compound  symmetry  case  theory  remark  result
hexagonal Mg2B3C3  P63/mcm  -  ML-r²SCAN  -  formation enthalpy -0.08 eV per atom
Ca2Hf3O8  C2/m  (201) surface  ML-r²SCAN  -  ionization potential (IP) 6.44 eV
hexagonal La4ZrSb5  P63/mmc  (10-12) facet  ML-GGA-PBEsol  -  work function Φ 3.41 eV
monoclinic Na2LiAlCl6  P21/c  (010) facet, from the bulk band edges  ML-HSE  -  ionization potential (IP) 8.80 eV
Ti2CCl2–monolayer platinum ditelluride interface  -  -  ML-r2SCAN+rVV10 with HSE06 band edges  this method failed a lab check  Schottky barrier Φn 0.76 eV
Sr2BeAl2Sn2Po4Pb2  Pnma  -  ML-r2SCAN+rVV10  -  shear modulus 21.0 GPa
monoclinic Sc2GeO5  C2/c  -  ML-r2SCAN+rVV10  -  effective mass (holes) 3.5 m0
hexagonal Zr (zirconium)  P6/mmm  dilute limit of Nb doping  ML-r²SCAN  -  impurity solution energy relative to its pure element 0.63 eV
R-3m Bi2GeTe4(0001)/I4/mmm Ba4Sb2O(001) stack  -  -  ML-r2SCAN+rVV10  this method failed a lab check  ideal work of separation 0.45 J/m2
film of titanium(0001) on dimolybdenum carbide (111) (ζ-Fe2N type)  -  -  ML-r2SCAN+rVV10  this method failed a lab check  ideal work of separation 4.79 J/m2
MgIn/InGaAs2(001) metal-semiconductor junction  -  -  ML-r2SCAN with HSE06 band edges  this method failed a lab check  Schottky barrier Φn -0.24 eV
MoNiIr2  P1  -  ML-r²SCAN  -  K0 315 GPa